Estimates, from a fitted model

For each compound: ML-estimated elastic stiffness c_11 [GPa]; ML-estimated Debye θ [K]
C<sub>3</sub>Ga = 240 424
KP<sub>3</sub>Se<sub>2</sub>O<sub>12</sub> = 78 346
ZrN<sub>0.224</sub>O<sub>0.336</sub> = 290 384
Mo3Sb6.01Te0.99 = 180 280
Ru0.8Mn0.2 = 410 474
Zn2Ge (Fm-3m) = 100 313
NiRb<sub>2</sub> = 16 105
TaS = 300 357